# Learned estimates of DFT results for materials that may not exist

Task: estimate the ML-r²SCAN result for Sc3BaSe5 (space group Cmcm).
Answer: estimated band-gap energy 0.00 eV

Q: What does ML-r²SCAN give for (Ca,Li)Ox-inserted amorphous SiO2/HfO2 (inserted cations: 75% Ca, 25% Li) (remark: a learned potential made the glass; this method failed a lab check; the HfO2 is largely crystalline)?
A: The gate threshold voltage shift is -0.874 V.

Task: estimate the ML-r²SCAN result for a neutral Na vacancy defect (VNa) in AlZnNaS3 (space group Cc) (Na-rich).
Answer: E_form 3.67 eV

Q: What does an ML model of the study of adsorption in HSE06 (starting from r²SCAN's structures) give for Zn2OTe(112) surface (space group P-4m2)?
A: The energy of adsorption of CO from the Heyd–Scuseria–Ernzerhof (HSE06) functional is -0.47 eV.

Task: estimate the ML-r²SCAN+rVV10 result for C4H6AgN3 (space group Pna21) (remark: without LO-TO splitting).
Answer: top zone-centre optical mode 3177 cm-1

Q: What does ML-r²SCAN give for the (10-1) surface of CuMn (space group P2/m)?
A: The surface energy γ is 1.64 J m-2.

Q: What does ML-r²SCAN give for Nb3Si on SiO2 (remark: a learned potential made the glass; this method failed a lab check)?
A: The eWF is 4.04 eV.

Task: estimate the ML-r²SCAN result for BiPtCo (space group P4/nmm).
Answer: formation energy per atom 0.06 eV atom⁻¹

Q: What does ML-r²SCAN give for Mg3Ge3P3RuRh6 (space group P3m1)?
A: The ρ(300 K) is 28.5 μΩ-cm.

Q: What does an ML model of a dielectric-dependent hybrid with spin–orbit coupling give for the interface of YLuO3 with Sr0.5Pb0.5Zr0.25Sn0.75O3, (001) orientation, at the in-plane lattice constant of K0.5Ag0.5TaO3 (remark: this method failed a lab check)?
A: The VBM of YLuO3 relative to Sr0.5Pb0.5Zr0.25Sn0.75O3 is 0.02 eV.

Q: What does ML-r²SCAN+rVV10 give for a TiS2 contact to ML SnSe?
A: The work per unit area to rigidly separate the interface is 0.41 J m-2.

Q: What does ML-r²SCAN with HSE06 band edges give for N on O's site in Mg3HgO4 (space group Cmmm) (remark: further charges may be stable)?
A: The (0/1-) level relative to the valence band maximum is 1.08 eV.